{"compound": "ZnGaTaO5", "space_group": "C2/c", "system": "(11-1) surface, from the bulk band edges", "method": "ML-r2SCAN", "ionization energy [eV]": 7.30}
{"compound": "(11-20)-oriented rhombohedral Sn3GeO4 surface", "space_group": "R3m", "system": "from the bulk band edges", "method": "ML-r2SCAN+rVV10", "ionization energy [eV]": 4.91}
{"compound": "Ca4CdSe5", "space_group": "R3m", "system": "(11-20) surface, from the bulk band edges", "method": "ML-r2SCAN+rVV10", "ionization energy [eV]": 5.32}
{"compound": "(100)-oriented orthorhombic MgCd2Te2S surface", "space_group": "Cmc2_1", "system": "from the bulk band edges", "method": "ML-HSE06", "ionization energy [eV]": 6.18}